Estimated by a model fitted to DFT

With ML-r²SCAN+rVV10, we obtain for CuAu(101) on SiO2(0001) (quartz structure) (remark: this method failed a lab check: a work of adhesion's change between two substrates) an ideal work of separation of 0.4 J m⁻². With ML-r²SCAN+rVV10, we obtain for Y2Si2O7(010) covered by PtGe(101) (remark: this method failed a lab check: work of separation) an ideal work of separation of 1.1 J m⁻². With ML-r²SCAN+rVV10, we obtain for ZnSiN2(010) covered by Ta(100) (remark: this method failed a lab check: work of separation) an ideal work of separation of 3.1 J m⁻². With ML-r²SCAN+rVV10, we obtain for Co2MnGe(110) covered by BiTi8O7(010) an ideal work of separation of 2.5 J m⁻². With ML-r²SCAN+rVV10, we obtain for Pm-3m SrTl(111) on Pbca HfO2(011) (remark: this method failed a lab check: work of separation) an ideal work of separation of 1.4 J m⁻². With ML-r²SCAN+rVV10, we obtain for Sr4P2O(001) covered by NbGa3(101) (remark: this method failed a lab check: work of separation) an ideal work of separation of 1.5 J m⁻². Calculations on TiN(100) covered by Hf2Ge(211) with ML-r²SCAN+rVV10 yield an ideal work of separation of 2.3 J m⁻². With ML-r²SCAN+rVV10, we obtain for Ir3Si(110) covered by V(110) an ideal work of separation of 6.6 J m⁻². With ML-r²SCAN+rVV10, we obtain for tetragonal BaTiO3(110) covered by PbS(111) an ideal work of separation of 0.3 J m⁻². Calculations on SrIn2P2(0001) covered by VIr3(111) with ML-r²SCAN+rVV10 (remark: this method failed a lab check: work of separation) yield an ideal work of separation of 2.7 J m⁻². With ML-r²SCAN+rVV10, we obtain for Ni3Se2(10-11) covered by tetragonal YSi2(001) an ideal work of separation of 1.3 J m⁻². Calculations on I222 Ag2BaSnSe4(010) on Fm-3m Li2S(111) with ML-r²SCAN+rVV10 yield an ideal work of separation of 0.2 J m⁻².